At the ML-DFT-r2SCAN level, CaAg2SnSeO8 [P-1] (remark: without LO-TO splitting) shows a highest zone-center phonon of 731 cm-1.
At the ML-DFT-r2SCAN level, Ti4N [Cmce] (remark: without LO-TO splitting) shows a highest zone-center phonon of 633 cm-1.